Machine-learning estimates for real and hypothetical materials.

We ran ML-DFT (r2SCAN) on ZnAg2 [No. 8] and found that its RMS Fermi velocity is 12.9 ×10⁵ m/s.
When Mo8W3Nb [No. 65] is calculated with ML-DFT (r2SCAN), the RMS Fermi velocity is 8.3 ×10⁵ m/s.
When Cd2V3SeS6 [Amm2] is calculated with ML-DFT (r2SCAN), the RMS Fermi velocity is 1.22 ×10⁵ m/s.
When Au4Pt4AlSc4Mg3 [No. 2] is calculated with ML-DFT (r2SCAN), the RMS Fermi velocity is 5.27 ×10⁵ m/s.
When AuNi2Al [Fm-3m] is calculated with ML-DFT (r2SCAN), the RMS Fermi velocity is 5.94 ×10⁵ m/s.
When Mg9Cr4Cu12Pt3Rh36 [Pmm2] is calculated with ML-DFT (r2SCAN), the RMS Fermi velocity is 2.70 ×10⁵ m/s.
When Au4SnGa3Mg3Hf [No. 139] is calculated with ML-DFT (r2SCAN), the RMS Fermi velocity is 8.6 ×10⁵ m/s.
When AlTi2Zr [No. 123] is calculated with ML-DFT (r2SCAN), the RMS Fermi velocity is 2.45 ×10⁵ m/s.
When TlYNbO2 [P-3m1] is calculated with ML-DFT (r2SCAN), the RMS Fermi velocity is 5.75 ×10⁵ m/s.
When BiGa2Au9 [No. 123] is calculated with ML-DFT (r2SCAN), the RMS Fermi velocity is 8.1 ×10⁵ m/s.
We ran ML-DFT (r2SCAN) on ScY7La4Ge24 [No. 8] and found that its RMS Fermi velocity is 5.02 ×10⁵ m/s.
When In2FeNi2S7 [Cmcm] is calculated with ML-r2SCAN+rVV10, the RMS Fermi velocity is 2.20 ×10⁵ m/s.
When AmCsS2 [No. 166] is calculated with ML-r2SCAN+rVV10, the RMS Fermi velocity is 1.68 ×10⁵ m/s.
When AlMgSc [No. 189] is calculated with ML-DFT (r2SCAN), the RMS Fermi velocity is 3.93 ×10⁵ m/s.
When Li6Fe2SiPd11 [C2/m] is calculated with ML-DFT (r2SCAN), the RMS Fermi velocity is 4.46 ×10⁵ m/s.
We ran ML-DFT (r2SCAN) on Al2Rh3CuZn4 [P-4m2] and found that its RMS Fermi velocity is 6.69 ×10⁵ m/s.